A fitted model's guesses.

ML-r2SCAN+rVV10 with HSE06 band edges run on InGaZnO4 (11-20) [R3m] deposited on BeO (11-20) [P63mc] finished: valence-band edge of InGaZnO4 above that of BeO = 0.86 eV
ML-r2SCAN+rVV10 with HSE06 band edges run on CoF2 (100) [P42/mnm] deposited on SrNb2O6 (010) [P21/c] finished: valence-band edge of CoF2 above that of SrNb2O6 = 0.84 eV
ML-r2SCAN+rVV10 with HSE06 band edges run on SnO2 (101) [P42/mnm] deposited on Al5C3N (0001) [P63/mmc] finished: valence-band edge of SnO2 above that of Al5C3N = -2.40 eV
ML-r2SCAN+rVV10 with HSE06 band edges run on Sn2S3 (001) [Pnma] deposited on HfO2 (100) [P42/nmc] finished: valence-band edge of Sn2S3 above that of HfO2 = 2.48 eV